Estimated by a model fitted to DFT

delafossite PtCoO2(01-12) on a hexagonal WSe2(0001) substrate | ML-predicted r2SCAN+rVV10 (remark: this method failed a lab check: work of separation) | interface separation energy: 0.54 J/m2
cubic LaRu2(100) on an orthorhombic antiperovskite Ba3GeO(010) substrate | ML-predicted r2SCAN+rVV10 (remark: this method failed a lab check: work of separation) | interface separation energy: 1.37 J/m2
orthorhombic GeSe(001) on a cubic AlAs(100) substrate | ML-predicted r2SCAN+rVV10 | interface separation energy: 0.96 J/m2
tetragonal Mn2Au(110) on a hexagonal Pd2Si(11-21) substrate | ML-predicted r2SCAN+rVV10 | interface separation energy: 2.7 J/m2